Output of a DFT surrogate for possibly hypothetical materials.

With ML-HSE06 + spin-orbit coupling, we obtain for Cd0.8125Mg0.1875S0.8125Te0.1875/Zn0.75Cd0.25S0.4375Se0.5625 on GaAs(001) (remark: this method failed a lab check) a band offset VBM(Cd0.8125Mg0.1875S0.8125Te0.1875) − VBM(Zn0.75Cd0.25S0.4375Se0.5625) of 0.2 eV.
With ML-r2SCAN+rVV10, we obtain for triclinic Cs6Sc4As2Pd3S12 (space group P-1) an estimated band gap of 0.9 eV.
Calculations on HfRuPtGa (space group I-4m2) with ML-r²SCAN yield a plasma frequency of 5.1 eV.
With ML-r2SCAN+rVV10, we obtain for Li2Sn2S3 (space group R-3m) a static dielectric constant ε0 of 124.
With ML-r2SCAN+rVV10, we obtain for orthorhombic BiInGe2Te6 (space group Cmc21) a heat of formation of -0.2 eV atom⁻¹.
Calculations on Mg3Ba/a-ZrO2, with 7 interfacial O atoms per nm² with ML-r²SCAN (remark: a learned potential made the glass; this method failed a lab check) yield a Φm,eff of 3.5 eV.
With ML-r2SCAN+rVV10, we obtain for glassy Ga2O3-doped SnO2 (9.3 mol% Ga2O3) (remark: a learned potential made the glass) a formation energy E_f of -1.8 eV atom⁻¹.
With ML-r2SCAN+rVV10, we obtain for glassy Li2O-doped Ta2O5 (11 mol% Li2O) (remark: a learned potential made the glass) a formation energy E_f of -3.0 eV atom⁻¹.
With ML-r²SCAN, we obtain for trigonal zirconium magnesium platinum silicide ZrMgPt2Si2 (space group P-3m1) a G-modulus of 63 GPa.
With ML-r2SCAN+rVV10, we obtain for monolayer BiOBr on Y(0001) an unrelaxed work of separation W_sep of 1.7 J m⁻².
Calculations on the (10-12) surface of Cr2Te (space group P63/mmc) with ML-r2SCAN+rVV10 yield a surface energy per unit area of 0.7 J m⁻².
Calculations on Ti and B on each other's sites in Ti3Hg4B4 (space group P-3m1) (charge: 0) with ML-r²SCAN yield a swap energy ΔE_swap for two nearby atoms of 3.3 eV.
Calculations on Sr4SiN4 (space group P-1) with ML-r²SCAN (remark: without LO-TO splitting) yield a highest-frequency Γ mode without LO–TO splitting of 758 cm-1.
Calculations on cubic MgSe (100) on cubic YNiBi (110) with ML-r2SCAN+rVV10 with HSE06 band edges yield a band offset VBM(MgSe) − VBM(YNiBi) of -2.3 eV.
Calculations on monoclinic Pb(NH3)2I2 (space group C2/m) with ML-r2SCAN+rVV10 yield a hole effective mass of 1.0 mₑ.
Calculations on orthorhombic intermetallic Ti6Mn5Ga (space group Immm) with ML-r²SCAN yield a G-modulus of 55 GPa.
With ML-HSE06 + spin-orbit coupling, we obtain for the GaAs1−xSbx (x = 0.625)/In0.1875Al0.8125As0.125Sb0.875 interface, strained to GaSb (001) (remark: this method failed a lab check) a band offset CBM(In0.1875Al0.8125As0.125Sb0.875) − CBM(GaAs0.375Sb0.625) of 0.8 eV.
Calculations on iron in copper at 750 K with ML-r²SCAN yield a free energy change per solute atom on segregation from the bulk to grain boundaries of -0.1 eV.
With ML-HSE, we obtain for Li_i in orthorhombic calcium silicide Ca2Si (space group Pnma) (remark: further charges may be stable) a (+1/0) donor level above the valence band of 0.7 eV.
Calculations on monoclinic Zn2Si3O8 (space group C2/m) with ML-r2SCANh yield a high-frequency dielectric constant ε∞ of 3.2.
Calculations on glassy Nb2O5-CaO (31.9 mol% CaO, balance Nb2O5) with ML-r2SCAN+rVV10 (remark: a learned potential made the glass) yield a density of 4.2 g/cm^3.
Calculations on a (010)-oriented orthorhombic strontium bismuth oxide Sr3Bi2O surface (space group Pbam) with ML-r²SCAN yield a surface energy per unit area of 0.6 J m⁻².
With ML-r2SCAN+U, we obtain for monoclinic copper nickel niobium oxide CuNiNb2O7 (space group C2) a G-modulus of 53 GPa.
With ML-RPBE, we obtain for a (021)-oriented triclinic Ba4TeO7 surface (space group P-1) a N adsorption energy (RPBE) of 1.7 eV.
Calculations on Cmc21 SrBi2Ta2O9(100) on P63mc InN(10-10) with ML-r2SCAN+rVV10 with HSE06 band edges yield a band offset VBM(SrBi2Ta2O9) − VBM(InN) of -1.4 eV.
With ML-HSE, we obtain for Sn on Nb's site in CuNbS3 (space group Pnma) (remark: further charges may be stable) a (+1/0) donor level above the valence band of 0.3 eV.
Calculations on SrYGa5Ge3 (space group Cmmm) with ML-r²SCAN yield a plasma frequency of 4.8 eV.
With ML-r2SCAN+rVV10, we obtain for glassy P55Te31La14 (remark: a learned potential made the glass) a modulus of elasticity in tension of 33 GPa.
With ML-RPBE, we obtain for a (001)-oriented monoclinic hafnium zirconium germanide Hf3Zr2Ge4 surface (space group P21/c) a N adsorption energy (RPBE) of -2.1 eV.
With ML-r²SCAN, we obtain for monoclinic intermetallic La2Mg3Ga2 (space group C2/m) a G-modulus of 28 GPa.
Calculations on rhodium in copper at 800 K with ML-r²SCAN yield a free energy change per solute atom on segregation from the bulk to grain boundaries of -0.1 eV.
Calculations on β-Al0.25In0.25Ga1.5O3/β-Al1.25In0.5Ga0.25O3 on β-Al0.25Ga1.75O3(010) with an ML model of a dielectric-dependent hybrid + spin-orbit coupling (remark: this method failed a lab check) yield a band offset CBM(β-Al1.25In0.5Ga0.25O3) − CBM(β-Al0.25In0.25Ga1.5O3) of 0.4 eV.